Surrogate-model predictions

With ML-predicted HSE06, we obtain for tungsten migration by the vacancy mechanism in AlAs (space group F-43m) (zinc-blende, on Al's site, paired with a vacancy of Al, charge 0) a migration energy of 2.3 eV.